Estimates for ideal, clean interfaces

surrogate r²SCAN+rVV10 predicts that the cubic Mo(111)/rhombohedral Bi2GeTe4(0001) interface (remark: this method failed a lab check: work of separation) has a work of interfacial separation of 2.06 J/m^2.